Estimated by a model fitted to DFT

The rhenium–indium complex (Re_Hf–In_Hf) in m-hafnia was studied in ML-predicted HSE (remark: shallow levels aren't counted), where its E_CBM - E(2+/+) equals 3.57 eV.
Within estimated HSE, the silicon–magnesium complex (Si_Hf–Mg_Zr) in HZO (HfZrO4) (#7) (long-range-ordered alloy) is found to have a pairing energy (positive means attraction) for neutral pair from neutral constituents of 1.31 eV.
Within surrogate HSE, the hydrogen–iron complex (H_i–Fe_i) in silicon (Si) is found to have a pairing energy (positive means attraction) for (Fe_i–H_i)⁰ from Fe_i⁺ + H_i⁻ of 1.53 eV.
Within ML-HSE, Sb on Ga's site next to interstitial Mn in wurtzite GaN (P63mc) (remark: shallow levels aren't counted) is found to have an E(+/0) - E_VBM of 3.14 eV.